The numbers that follow are not calculations or measurements: all are machine-learned estimates of what the specified method would give. Some random noise has been added.

The interstitial binding energy (relative to the existing neutral cluster and a distant neutral interstitial, positive if bound) that estimated HSE06 assigns to the complex formed when a single Hf interstitial joins a complex of one vacancy and three S on adjoining lattice sites in germanium is 3.09 eV.
Turning to interstitial Ta held at a dopant-vacancy complex of composition As4V in silicon, the estimated HSE06 incremental binding energy (separate cluster and interstitial minus the combined complex, all neutral) amounts to 1.33 eV.
Estimated HSE06 | a monovacancy with one Zn and one Bi substituted in its first shell in Ge (Fd-3m) | full dissociation energy (cost of separating the cluster into a vacancy and individual dopants, all neutral) | about 2.6 eV
With exchange and correlation described by estimated HSE06, the total vacancy-dopant binding energy for the dopant-decorated vacancy Be2Sb2V in Ge (Fd-3m) (remark: all defects neutral) is about 4.3 eV.
Checked the estimated HSE06 association energy (energy released on pairing, with all species neutral) for the 1NN complex of the N_i defect with the Ni_i defect in Si and got 1.6 eV.
The table lists the estimated HSE06 stepwise interstitial binding energy for a vacancy decorated with four Te on adjacent substitutional sites in Si with one Zn atom in an interstitial position attached (remark: all defects neutral) as about 0.4 eV.
